Values estimated by a neural network for materials that may not exist (not simulated directly).

According to ML-r²SCAN, tetragonal Ta$_5$RhIr$_4$ (P4/mmm, No. 123) has a free-carrier plasma frequency of 7.03 eV.